Estimated by a model fitted to DFT

I4/mmm NbGa3(001) on I-4 Cu2ZnGeTe4(001) / estimated r2SCAN+rVV10 (remark: this method failed a lab check: work of separation) / ideal work of separation (W_sep) 1.73 J/m2
film of NaYS2(10-14) (R-3m) on ZnGa2O4(110) (Fd-3m) / estimated r2SCAN+rVV10 / ideal work of separation (W_sep) 1.17 J/m2
film of RbDyO2(10-14) (R-3m) on SiO2(110) (I-42d) / estimated r2SCAN+rVV10 / ideal work of separation (W_sep) 2.11 J/m2
film of SrPd5(11-21) (P6/mmm) on HfMo2(111) (Fd-3m) / estimated r2SCAN+rVV10 / ideal work of separation (W_sep) 4.53 J/m2
film of Ba3Nb2O8(0001) (R-3m) on CaCO3(0001) (R-3c) / estimated r2SCAN+rVV10 / ideal work of separation (W_sep) 0.4 J/m2
Fm-3m Ni(111) on P-3m1 Ta2C(0001) / estimated r2SCAN+rVV10 / ideal work of separation (W_sep) 5.53 J/m2
Pb(001) bonded to ZnTiO3(0001) / estimated r2SCAN+rVV10 (remark: this method failed a lab check: a work of adhesion's change between two substrates) / separation work 0.59 J/m2
Cu3Au(111) bonded to Ta-terminated Ta2N(10−11) / estimated r2SCAN+rVV10 (remark: this method has passed no lab check, and failed one on pairs that react) / separation work 3.84 J/m2
P42/mnm TiO2(110) on Fm-3m K2PdCl6(111) / estimated r2SCAN+rVV10 / ideal work of separation (W_sep) 0.26 J/m2
film of ThP(100) (Fm-3m) on LaPt2(100) (Fd-3m) / estimated r2SCAN+rVV10 / ideal work of separation (W_sep) 2.15 J/m2
film of CsPbF3(100) (Pm-3m) on BaWO4(112) (I41/a) / estimated r2SCAN+rVV10 / ideal work of separation (W_sep) 0.51 J/m2
film of BiVO4(010) (C2/c) on CaCN2(01-12) (R-3m) / estimated r2SCAN+rVV10 / ideal work of separation (W_sep) 0.85 J/m2
Pm-3m FeRh(110) on I41/amd YSi2(001) / estimated r2SCAN+rVV10 / ideal work of separation (W_sep) 3.12 J/m2
film of Ba2In2O5(100) (Ima2) on LiAlSi(100) (F-43m) / estimated r2SCAN+rVV10 / ideal work of separation (W_sep) 4.46 J/m2
film of TbMg(100) (Pm-3m) on Ta2B(211) (I4/mcm) / estimated r2SCAN+rVV10 / ideal work of separation (W_sep) 3.21 J/m2
film of Co2AlSi2(01-11) (P-3m1) on CdCl2(0001) (R-3m) / estimated r2SCAN+rVV10 (remark: this method failed a lab check: work of separation) / ideal work of separation (W_sep) 0.26 J/m2
film of Ta4N5(100) (I4/m) on PbS(100) (Fm-3m) / estimated r2SCAN+rVV10 (remark: this method failed a lab check: work of separation) / ideal work of separation (W_sep) 1.75 J/m2
film of Pt5Se4(001) (P21/c) on RbNdSe2(10-14) (R-3m) / estimated r2SCAN+rVV10 (remark: this method failed a lab check: work of separation) / ideal work of separation (W_sep) 0.71 J/m2
film of MoSi2(001) (I4/mmm) on Co2FeAl(100) (Fm-3m) / estimated r2SCAN+rVV10 / ideal work of separation (W_sep) 4.61 J/m2
film of Ag(100) (Fm-3m) on MgB4(100) (Pnma) / estimated r2SCAN+rVV10 (remark: this method failed a lab check: work of separation) / ideal work of separation (W_sep) 1.28 J/m2
film of Ru2B3(10-12) (P63/mmc) on HoRh(110) (Pm-3m) / estimated r2SCAN+rVV10 / ideal work of separation (W_sep) 3.84 J/m2
film of ZrNi3(0001) (P63/mmc) on W(110) (Im-3m) / estimated r2SCAN+rVV10 / ideal work of separation (W_sep) 4.63 J/m2
film of Ir(100) (Fm-3m) on GeO2(101) (P42/mnm) / estimated r2SCAN+rVV10 (remark: this method failed a lab check: work of separation) / ideal work of separation (W_sep) 2.28 J/m2
film of AuZn(100) (Pm-3m) on PbTe(100) (Fm-3m) / estimated r2SCAN+rVV10 (remark: this method failed a lab check: work of separation) / ideal work of separation (W_sep) 1.12 J/m2
film of HfS2(0001) (P-3m1) on MgSe2(110) (Pa-3) / estimated r2SCAN+rVV10 / ideal work of separation (W_sep) 0.24 J/m2
Cmcm ScGe2(010) on F-43m ZnTe(110) / estimated r2SCAN+rVV10 (remark: this method failed a lab check: work of separation) / ideal work of separation (W_sep) 0.97 J/m2
Pd(111) bonded to Ta2Si(112) / estimated r2SCAN+rVV10 (remark: this method has passed no lab check, and failed one on pairs that react) / separation work 4.54 J/m2
film of BAs(110) (F-43m) on TeO3(01-12) (R-3c) / estimated r2SCAN+rVV10 / ideal work of separation (W_sep) 3.31 J/m2
film of Re(10-10) (P63/mmc) on CuAlO2(01-12) (R-3m) / estimated r2SCAN+rVV10 (remark: this method failed a lab check: work of separation) / ideal work of separation (W_sep) 1.94 J/m2
film of Ir(111) (Fm-3m) on Pd2Ge(10-10) (P-62m) / estimated r2SCAN+rVV10 / ideal work of separation (W_sep) 3.6 J/m2
film of InF3(0001) (R-3c) on Sr3V2O8(0001) (R-3m) / estimated r2SCAN+rVV10 / ideal work of separation (W_sep) 0.63 J/m2
film of TaO2(100) (P42/mnm) on V2C(010) (Pbcn) / estimated r2SCAN+rVV10 / ideal work of separation (W_sep) 3.37 J/m2